# Estimates from a network trained on simulations for materials that may not exist (not simulated directly)

With ML-PBEsol, we obtain for ordered BaMg0.5Zn0.5 (space group No. 123) an elastic shear modulus of 13.0 GPa.
Calculations on PtMo3In6La6 (space group No. 111) with ML-r2SCAN yield an elastic shear modulus of 25.1 GPa.